Machine-learning estimates, not calculations

According to surrogate HSE06, an In_Hf substitution next to a sodium atom at an interstitial site in monoclinic HfO2 has a binding energy (positive if they attract) (Fermi level at the conduction band's bottom) of 0.39 eV.